Y₃IrBe₂ in Cmmm, #65 / ML-r2SCAN meta-GGA (remark: probably metallic, and in good metals electrons carry most of the heat) / glass limit of κ_lat 0.687 W/mK
Ru(0001) bonded to fluorite-type SrF₂(110) / ML-r2SCAN+rVV10 / metal–substrate distance 2.41 angstrom
Al3PtNi2Zn3 in P-62m / ML-r2SCAN meta-GGA / real part of the dielectric constant at a wavelength of 633 nm -3.4
Ca(001) bonded to rock salt-type MgO(110) / ML-r2SCAN+rVV10 / metal–substrate distance 2.01 angstrom
ZrO3 in P21/m, P on O's site, in the growth that favours it most / ML-r2SCAN+rVV10 with HSE06 band edges (remark: further charges may be stable) / formation energy (charge 0, Fermi level at VBM) 5.10 eV
Hf₂MnZn₇Pt₄Au in Cmcm, #63 / ML-r2SCAN meta-GGA / largest magnetic moment from the spin density integrated over an atomic sphere 3.82 μB
MgNi₄O₈ in R3̄m, #166 / ML-r2SCAN+U / transverse speed of sound 4.03 km/s
CrNi₂Mg in P4/mmm, #123 / ML-r2SCAN meta-GGA / cohesive energy (E_coh) 3.68 eV/atom
Ba₅PtSe₄ in I4/mmm, #139, 300 K / ML-r2SCAN+rVV10 / phonon frequency at which cumulative κ_lat reaches 90% of the total 90 1/cm
NF₃·3HF in R3̄, #148 / ML-r2SCAN+rVV10 / hole DOS effective mass 32.5 m0
MgAu₂F₁₂ in P4̄m2, #115 / ML-HSE06 hybrid DFT / estimated minimum vertical gap between the valence and conduction bands 3.58 eV
HfS3 in Cmcm, C on S's site / ML-HSE06 hybrid DFT (remark: further charges may be stable) / (0/-1) defect level below the bottom of the conduction band 0.35 eV